A fitted model's guesses (not simulated directly):

Calculations on the (1 1 0) surface of NaFe$_{5}$O$_{8}$ (space group P4$_{3}$32, no. 212) (from the bulk band edges) with ML-r2SCAN+U yield a valence band maximum below the vacuum level of 5.92 eV.

With ML-r²SCAN, we obtain for the (0 0 1) surface of Ca$_{2}$InRhO$_{6}$ (space group P2$_{1}$/c, no. 14) (from the bulk band edges) a valence band maximum below the vacuum level of 4.37 eV.

Calculations on the (0 1 0) surface of Sc$_{2}$WO$_{6}$ (space group P2/c, no. 13) (from the bulk band edges) with ML-HSE yield a valence band maximum below the vacuum level of 8.29 eV.

Calculations on the (310) surface of Sb2TiO5 (space group Cmc21) (from the bulk band edges) with ML-HSE yield a valence band maximum below the vacuum level of 7.37 eV.